## amorphous Hf71W19Ta8Ti2 oxide
ML-r²SCAN+rVV10 results
remark: a learned potential made the glass
average cation coordination number: 6.1

## amorphous zirconium magnesium germanium silicon oxide (Mg/(Zr+Mg+Ge+Si) = 0.28, Ge/(Zr+Mg+Ge+Si) = 0.17, Si/(Zr+Mg+Ge+Si) = 0.1)
ML-r²SCAN+rVV10 results
remark: a learned potential made the glass
average cation coordination number: 5.4

## amorphous SiHfAlON (23.8 at.% Si, 7.5 at.% Hf, 6 at.% Al, 45.2 at.% O and 17.6 at.% N)
ML-r²SCAN+rVV10 results
remark: a learned potential made the glass
average cation coordination number: 4.4

## amorphous indium zinc zirconium oxide (Zn/(In+Zn+Zr) = 0.35, Zr/(In+Zn+Zr) = 0.15)
ML-r²SCAN+rVV10 results
remark: a learned potential made the glass
average cation coordination number: 5.2

## amorphous Hf69Sc28Si3 oxynitride with 50% N
ML-r²SCAN+rVV10 results
remark: a learned potential made the glass
average cation coordination number: 5.7

## amorphous In73Ga14Sn13 oxide
ML-r²SCAN+rVV10 results
remark: a learned potential made the glass
average cation coordination number: 5.6

## amorphous Co51Zr49 oxide
ML-r²SCAN+rVV10 results
remark: a learned potential made the glass
average cation coordination number: 5.6

## amorphous SiLaCaON (26.5 at.% Si, 5.9 at.% La, 4.4 at.% Ca, 56.8 at.% O and 6.3 at.% N)
ML-r²SCAN+rVV10 results
remark: a learned potential made the glass
average cation coordination number: 4.7